Task: estimate the ML-r²SCAN+rVV10 result for Pd2Si(0001) with a Li(110) overlayer (remark: this method failed a lab check).
Answer: work of separation 2.33 J/m²

Task: estimate the ML-r²SCAN+rVV10 result for ZrC(001) with a Ce(001) overlayer (remark: this method failed a lab check).
Answer: work of separation 2.36 J/m²

Q: What does ML-r²SCAN+rVV10 give for β-silicon nitride-structured Si3N4(10−10) with a Pt3Sn(111) overlayer (remark: this method failed a lab check)?
A: The work of separation is 2.35 J/m².

Q: What does ML-r²SCAN+rVV10 give for Ir(111) on NiSi(011) (MnP structure) (remark: this method failed a lab check)?
A: The work of separation is 4.06 J/m².

Q: What does ML-r²SCAN+rVV10 give for ReB2(10−10) with a Cr(110) overlayer (remark: this method failed a lab check)?
A: The work of separation is 5.07 J/m².

Task: estimate the ML-r²SCAN+rVV10 result for zinc blende-structured SiC(110) with an Ag(111) overlayer (remark: this method failed a lab check).
Answer: work of separation 1.87 J/m²

Task: estimate the ML-r²SCAN+rVV10 result for MgWO4(010) with a Ca(111) overlayer (remark: this method failed a lab check).
Answer: work of separation 1.39 J/m²

Q: What does ML-r²SCAN+rVV10 give for NbC(110) with a Ti(0001) overlayer (remark: this method failed a lab check)?
A: The work of separation is 5.63 J/m².

Q: What does ML-r²SCAN+rVV10 give for Ti2N(101) with an Ir(111) overlayer (remark: this method failed a lab check)?
A: The work of separation is 4.34 J/m².

Task: estimate the ML-r²SCAN+rVV10 result for WO2(100) with an Ag(001) overlayer (remark: this method failed a lab check).
Answer: work of separation 1.18 J/m²

Q: What does ML-r²SCAN+rVV10 give for CaF2(111) with a CoAl(110) overlayer (remark: this method failed a lab check)?
A: The work of separation is 0.40 J/m².

Q: What does ML-r²SCAN+rVV10 give for polar orthorhombic hafnia-structured ZrO2(100) with an AgMg(110) overlayer (remark: this method failed a lab check)?
A: The work of separation is 1.23 J/m².

Q: What does ML-r²SCAN+rVV10 give for B-terminated HfB2(0001) with a Pt(001) overlayer (remark: this method failed a lab check)?
A: The work of separation is 5.02 J/m².

Task: estimate the ML-r²SCAN+rVV10 result for C54-structured TiSi2(010) with a Sn(100) overlayer (remark: this method failed a lab check).
Answer: work of separation 1.57 J/m²

Q: What does ML-r²SCAN+rVV10 give for ReB2(11−20) with a Sb(0001) overlayer (remark: this method failed a lab check)?
A: The work of separation is 1.78 J/m².

Q: What does ML-r²SCAN+rVV10 give for MgCO3(10−14) with a Mo(110) overlayer (remark: this method failed a lab check)?
A: The work of separation is 0.75 J/m².

Task: estimate the ML-r²SCAN+rVV10 result for Ir(111) on N-ended Ti3AlN(001) (antiperovskite structure) (remark: this method failed a lab check).
Answer: work of separation 4.45 J/m²

Q: What does ML-r²SCAN+rVV10 give for ZrN(110) with a Ni(111) overlayer (remark: this method failed a lab check)?
A: The work of separation is 3.59 J/m².

Task: estimate the ML-r²SCAN+rVV10 result for YVO4(110) with a Sr(111) overlayer (remark: this method failed a lab check).
Answer: work of separation 1.33 J/m²

Task: estimate the ML-r²SCAN+rVV10 result for OsO2(110) with a V(110) overlayer (remark: this method failed a lab check).
Answer: work of separation 5.25 J/m²

Q: What does ML-r²SCAN+rVV10 give for CoO-terminated PtCoO2(01−11) with an Al(001) overlayer (remark: this method failed a lab check)?
A: The work of separation is 3.46 J/m².

Task: estimate the ML-r²SCAN+rVV10 result for diamond-structured C(111) with a Ce(001) overlayer (remark: this method failed a lab check).
Answer: work of separation 2.38 J/m²

Task: estimate the ML-r²SCAN+rVV10 result for Al(001) on SrO(001) (rock salt structure) (remark: this method failed a lab check).
Answer: work of separation 0.97 J/m²

Task: estimate the ML-r²SCAN+rVV10 result for rutile-structured GeO2(110) with a Cd(0001) overlayer (remark: this method failed a lab check).
Answer: work of separation 0.87 J/m²

Q: What does ML-r²SCAN+rVV10 give for Pt(001) on Al-ended Nb2AlC(0001) (211 MAX structure) (remark: this method failed a lab check)?
A: The work of separation is 5.37 J/m².

Q: What does ML-r²SCAN+rVV10 give for Pt3Sn(111) on N-ended Ta2N(11−21) (ε-Fe2N structure) (remark: this method failed a lab check)?
A: The work of separation is 2.43 J/m².

Task: estimate the ML-r²SCAN+rVV10 result for VB(111) with an AgMg(110) overlayer (remark: this method failed a lab check).
Answer: work of separation 2.59 J/m²

Q: What does ML-r²SCAN+rVV10 give for Tl(0001) on YF3(111) (β-YF3 structure) (remark: this method failed a lab check)?
A: The work of separation is 0.35 J/m².

Task: estimate the ML-r²SCAN+rVV10 result for NbO(110) with a Ni(001) overlayer (remark: this method failed a lab check).
Answer: work of separation 3.51 J/m²

Task: estimate the ML-r²SCAN+rVV10 result for Ag(111) on Sn-ended Ti2SnC(0001) (211 MAX structure) (remark: this method failed a lab check).
Answer: work of separation 1.87 J/m²

Task: estimate the ML-r²SCAN+rVV10 result for RhSi(001) with a Co(0001) overlayer (remark: this method failed a lab check).
Answer: work of separation 3.57 J/m²

Q: What does ML-r²SCAN+rVV10 give for V(110) on Cu2O(111) (cuprite structure) (remark: this method failed a lab check)?
A: The work of separation is 4.23 J/m².